AlP/Zn0.875Mg0.125S0.1875Se0.8125 on a (001) InP substrate was studied in ML-HSE06 + SOC (remark: this method failed a lab check), where its electron barrier from the first layer into the second equals 0.25 eV.

Within ML-HSE06 + SOC, InSb/AlAs on a (001) Al0.5Ga0.5P substrate (remark: this method failed a lab check) is found to have an electron barrier from the first layer into the second of 0.48 eV.

Within ML-HSE06 + SOC, In0.9375Ga0.0625As0.9375Sb0.0625/MgSTe (50% Te) on a (001) GaSb substrate (remark: this method failed a lab check) is found to have an electron barrier from the first layer into the second of 1.64 eV.

InAs0.6875P0.3125/CdS on InP(001) was studied in ML-HSE06 + SOC (remark: this method failed a lab check), where its electron barrier from the first layer into the second equals 0.12 eV.

Within ML-HSE06 + SOC, SiGe (37.5% Ge)/GeSn (9.375% Sn) on a (001) Ge0.9Sn0.1 substrate (remark: this method failed a lab check) is found to have an electron barrier from the first layer into the second of 0.35 eV.

In0.5Ga0.5As/GaP0.3125Sb0.6875 on InP(001) was studied in ML-HSE06 + SOC (remark: this method failed a lab check), where its electron barrier from the first layer into the second equals 0.69 eV.

InAlP (56.25% In)/AlGaAs (75% Al) on a (001) InP substrate was studied in ML-HSE06 + SOC (remark: this method failed a lab check), where its electron barrier from the first layer into the second equals 0.02 eV.

MgSe/AlAs0.8125Sb0.1875 on In0.75Ga0.25P(001) was studied in ML-HSE06 + SOC (remark: this method failed a lab check), where its electron barrier from the first layer into the second equals -0.08 eV.

In0.75Al0.25As/In0.3125Ga0.6875As0.125Sb0.875 on InP(001) was studied in ML-HSE06 + SOC (remark: this method failed a lab check), where its electron barrier from the first layer into the second equals 0.44 eV.

AlSb/Al0.5Ga0.5P0.25Sb0.75 on a (001) InP substrate was studied in ML-HSE06 + SOC (remark: this method failed a lab check), where its electron barrier from the first layer into the second equals 0.11 eV.

Within ML-HSE06 + SOC, In0.4375Al0.5625As0.5Sb0.5/AlAs0.25Sb0.75 on InP(001) (remark: this method failed a lab check) is found to have an electron barrier from the first layer into the second of 0.03 eV.

Within ML-HSE06 + SOC, HgMgTe (31.25% Hg)/Hg0.5Mg0.5S0.25Te0.75 on a (001) CdTe substrate (remark: this method failed a lab check) is found to have an electron barrier from the first layer into the second of -0.49 eV.

Within ML-HSE06 + SOC, GaAs0.6875Sb0.3125/AlAs0.5Sb0.5 on AlAs0.75Sb0.25(001) (remark: this method failed a lab check) is found to have an electron barrier from the first layer into the second of 0.32 eV.

Within ML-HSE06 + SOC, InGaAs (31.25% In)/Al0.1875Ga0.8125As0.4375Sb0.5625 on a (001) InP substrate (remark: this method failed a lab check) is found to have an electron barrier from the first layer into the second of 0.64 eV.

Within ML-HSE06 + SOC, In0.0625Ga0.9375As/AlAs0.625Sb0.375 on InP(001) (remark: this method failed a lab check) is found to have an electron barrier from the first layer into the second of 0.64 eV.

InGaAs (56.25% In)/AlGaAs (18.75% Al) on a (110) InP substrate was studied in ML-HSE06 + SOC (remark: this method failed a lab check), where its electron barrier from the first layer into the second equals 0.18 eV.

Within ML-HSE06 + SOC, ZnS0.0625Se0.8125Te0.125/ZnMgS (18.75% Zn) on a (001) GaAs substrate (remark: this method failed a lab check) is found to have an electron barrier from the first layer into the second of 0.42 eV.

Within ML-HSE06 + SOC, ZnSeTe (37.5% Te)/AlAs on a (001) InP substrate (remark: this method failed a lab check) is found to have an electron barrier from the first layer into the second of -0.04 eV.

Hg0.375Cd0.25Mg0.375S/AlSb on InP(110) was studied in ML-HSE06 + SOC (remark: this method failed a lab check), where its electron barrier from the first layer into the second equals 0.88 eV.

Al0.125Ga0.875As0.5625Sb0.4375/AlGaAs (12.5% Al) on a (001) InP substrate was studied in ML-HSE06 + SOC (remark: this method failed a lab check), where its electron barrier from the first layer into the second equals -0.21 eV.

Within ML-HSE06 + SOC, Hg0.6875Mg0.3125Te/InSb on CdSe0.0625Te0.9375(001) (remark: this method failed a lab check) is found to have an electron barrier from the first layer into the second of 0.04 eV.

Within ML-HSE06 + SOC, ZnCdSe (56.25% Zn)/Al0.5625Ga0.4375As0.25Sb0.75 on a (110) GaSb substrate (remark: this method failed a lab check) is found to have an electron barrier from the first layer into the second of 0.93 eV.

AlGaAs (25% Al)/In0.3125Al0.5Ga0.1875P on a (001) In0.1875Al0.8125P substrate was studied in ML-HSE06 + SOC (remark: this method failed a lab check), where its electron barrier from the first layer into the second equals -0.23 eV.

Ge/AlAs0.5625P0.4375 on GaAs(001) was studied in ML-HSE06 + SOC (remark: this method failed a lab check), where its electron barrier from the first layer into the second equals -0.22 eV.